Calculated results with some random noise added

[approximate HSE06] Hf0.5Zr0.5O2 in hafnia's polar orthorhombic form, with Hf and Zr in alternate (001) planes, first-neighbour pair formed by W on the Hf sublattice and the Mg-on-Hf substitution (remark: the host may rearrange around Mg_Hf–W_Hf(+2)): transition level above valence band (+2/+1) = 0.87 eV
[approximate HSE06] α-quartz SiO2 in P3221, complex of the Ga_Si substitutional defect and interstitial Na at nearest-neighbour separation (remark: the host may rearrange around Ga_Si–Na_i(-2); Ga_Si–Na_i(-2) may not be converged; some electrons of Ga_Si–Na_i(-2) may be the host's own): thermodynamic charge transition level (0/-2) from the valence band = 7.17 eV
[approximate HSE06] zinc-blende GaAs, complex of B substituting for Ga and As on the Ga sublattice at nearest-neighbour separation: transition level above valence band (+1/0) = 1.04 eV
[approximate HSE06] wurtzite AlN, complex of calcium substituting for aluminum and a calcium atom occupying an aluminum site: ε(-1/-2) referenced to the valence band edge = 1.68 eV
[approximate HSE06] InGaZnO4 in P2/m, Al_Ga-Li_Zn complex, an ordered alloy: +1/0 level, VBM-referenced = 0.5 eV
[approximate HSE06] wurtzite ZnO in P63mc, N substituting for O paired with Na replacing a Zn atom (remark: N_O–Na_Zn(+4) may not be converged): energy of the +4/+2 transition above the valence band top = 0.89 eV
[approximate HSE06] 3C-SiC, Al occupying one Si site adjacent to Al on the Si sublattice: -1/-2 level relative to the VBM = 0.31 eV
[approximate HSE06] hafnon, HfSiO4, nitrogen on the oxygen site: +1/0 charge-state transition energy above the VBM = 1.34 eV
[approximate HSE06] monoclinic HfO2 in P21/c, one Sn atom in place of a host Hf atom with Al substituting for Hf as its nearest neighbour (remark: the host may rearrange around Al_Hf–Sn_Hf(+1)): +1/0 charge-state transition energy above the VBM = 0.64 eV
[approximate HSE06] α-Al2O3, extra Cu atom between lattice sites in the first coordination shell of N at a site normally held by O: energy of the +1/0 transition above the valence band top = 3.84 eV
[approximate HSE06] bulk 2H-MoS2, nitrogen on the sulfur site paired with a V_Mo vacancy (remark: N_S–v_Mo(-1) can rearrange into a lower defect; the host may rearrange around N_S–v_Mo(-2); N_S–v_Mo can rearrange into a lower defect): -1/-2 level, VBM-referenced = 0.57 eV
[approximate HSE06] monoclinic ZrO2 in P21/c, Ti on Zr's site next to a vacancy of Zr (remark: some electrons of Ti_Zr–v_Zr(-5) may be the host's own; Ti_Zr–v_Zr(-5) may not be converged; Ti_Zr–v_Zr can rearrange into a lower defect): -4/-5 level relative to the VBM = 4.94 eV
[approximate HSE06] rock-salt MgO, Ga_Mg substitution next to an oxygen vacancy: +1/0 level relative to the VBM = 5.95 eV
[approximate HSE06] β-Ga2O3, complex of Zn substituting for Ga and a missing Ga atom (remark: Zn_Ga–v_Ga(-3) may not be converged; Zn_Ga–v_Ga can rearrange into a lower defect): transition level above valence band (0/-3) = 1.88 eV
[approximate HSE06] rutile TiO2, hydrogen interstitial beside a vacant titanium site (remark: sensitive to the host's soft mode; the host may rearrange around v_Ti–H_i(+1)): E(+1/-3) − E_VBM = 1.36 eV
[approximate HSE06] wurtzite GaN, vacancy left by a missing Ga atom and substitutional B on the Ga site on neighbouring sites (remark: B_Ga–v_Ga can rearrange into a lower defect): 0/-1 level, VBM-referenced = 1.91 eV